# ML estimates for possibly hypothetical materials (not simulated directly)

[ML-r2SCAN] LiZnNbO4 (P4322): hole mass = 3.2 m₀
[ML-r²SCAN+rVV10] C₁₇H₁₆ClNO (P2₁, monoclinic): hole mass = 10 m₀